Estimates, from a fitted model

# ML-estimated band gap [eV]; ML-estimated high-frequency relative permittivity; ML-estimated energy of formation [eV/atom]
Li₂.₁₈Ga₂.₈₂TeO₆ | 3.9, 3.4, -2.06
Cu₄Sb₂Br₃ | 1.4, 7.4, -0.35
Sr2CrCoO6 (space group Fm-3m) | 0.78, 6.4, -2.36
Rb₀.₀₂K₀.₉₈NO₃ | 4.4, 2.1, -1.03
Ge0.3Si0.7O2 (space group P42/mnm) | 7.0, 3.4, -2.74
NaRb₂As | 0.67, 6.2, -0.45
In₀.₁Al₀.₉N | 5.0, 4.3, -1.47
NaFeW1.9Cu0.1O8 (space group P2/c) | 2.2, 4.8, -2.11
Cd₀.₉₅Ca₀.₀₅F₂ | 6.9, 2.4, -2.52
Ca₀.₀₅Mg₀.₉₅F₂ | 12.1, 1.9, -3.91
RbCuVSe₃ | 0.59, 7.2, -0.86
Mg0.24Zn0.76WO4 | 3.8, 4.4, -2.23
YBr₄.₇₅Cl₀.₂₅ | 2.9, 3.6, -1.51
TbScS3 | 2.0, 7.1, -2.28
Sr₂Si₂NAs₃ | 1.5, 8, -0.80
CuNb₀.₇Ta₀.₃N₂ (space group R-3m) | 1.3, 13, -0.60